largely disordered Au$_{3}$Zn on top of amorphous HfO$_{2}$ by ML-r2SCAN meta-GGA (remark: a learned potential made the glass) => unrelaxed W$_{sep}$ 0.94 J/m²
Y$_{3}$Ga on top of amorphous ZrO$_{2}$ by ML-r2SCAN meta-GGA (remark: a learned potential made the glass) => unrelaxed W$_{sep}$ 4.41 J/m²
Pt3Ga on amorphous HfO2 by ML-r2SCAN meta-GGA (remark: a learned potential made the glass) => unrelaxed W$_{sep}$ 1.44 J/m²
Al3V on amorphous HfO2 by ML-r2SCAN meta-GGA (remark: a learned potential made the glass) => unrelaxed W$_{sep}$ 1.88 J/m²
Mo$_{3}$Nb on top of amorphous SiO$_{2}$ by ML-r2SCAN meta-GGA (remark: a learned potential made the glass) => unrelaxed W$_{sep}$ 1.92 J/m²
crystalline NbAlN$_{2}$ on top of amorphous ZrO$_{2}$ by ML-r2SCAN meta-GGA (remark: a learned potential made the glass) => unrelaxed W$_{sep}$ 3.12 J/m²
Ru$_{3}$Nb on top of amorphous Al$_{2}$O$_{3}$ by ML-r2SCAN meta-GGA (remark: a learned potential made the glass) => unrelaxed W$_{sep}$ 2.00 J/m²
CdSc on top of amorphous Al$_{2}$O$_{3}$ by ML-r2SCAN meta-GGA (remark: a learned potential made the glass) => unrelaxed W$_{sep}$ 2.64 J/m²
Cr$_{3}$Rh on top of amorphous HfSiO$_{4}$ by ML-r2SCAN meta-GGA (remark: a learned potential made the glass) => unrelaxed W$_{sep}$ 1.51 J/m²
CoSb on top of amorphous ZrO$_{2}$ by ML-r2SCAN meta-GGA (remark: a learned potential made the glass) => unrelaxed W$_{sep}$ 0.16 J/m²
YRu on top of amorphous HfO$_{2}$ by ML-r2SCAN meta-GGA (remark: a learned potential made the glass) => unrelaxed W$_{sep}$ 3.23 J/m²
crystalline HfRe on top of amorphous Al$_{2}$O$_{3}$, with 4.5 interfacial O atoms per nm² by ML-r2SCAN meta-GGA (remark: a learned potential made the glass) => unrelaxed W$_{sep}$ 3.44 J/m²
In$_{3}$Zr on top of amorphous ZrO$_{2}$ by ML-r2SCAN meta-GGA (remark: a learned potential made the glass) => unrelaxed W$_{sep}$ 1.03 J/m²
NbRu on top of amorphous Al$_{2}$O$_{3}$ by ML-r2SCAN meta-GGA (remark: a learned potential made the glass) => unrelaxed W$_{sep}$ 2.43 J/m²
crystalline Hf$_{3}$MoN$_{4}$ on top of amorphous ZrO$_{2}$ by ML-r2SCAN meta-GGA (remark: a learned potential made the glass) => unrelaxed W$_{sep}$ 2.96 J/m²
largely disordered Tl$_{3}$Ti on top of amorphous HfO$_{2}$ by ML-r2SCAN meta-GGA (remark: a learned potential made the glass) => unrelaxed W$_{sep}$ 1.29 J/m²